Estimates, from a fitted model

For each compound: ML-estimated C12 [gigapascals]; ML-estimated bulk modulus [GPa]
Ru5BGe2, 180 250
Cd2Ge, 38.1 59
MgNi2C, 102 140
Mn2.43Fe0.47Ca0.12Al1.98V0.04Si2.96O12, 110 180
F2, 3.57 4.0
CaMn4Ge8, 39.1 90
PdGeCl6 (#148), 6.8 15
Cs2RbYbCl6, 7.8 18
Zr0.8Cl0.2, 64 100
ScAsO4 (scandium arsenate), 72 170
Ca0.03Sr2.97MgNb2O9, 88 140
Zr4Hg, 66 100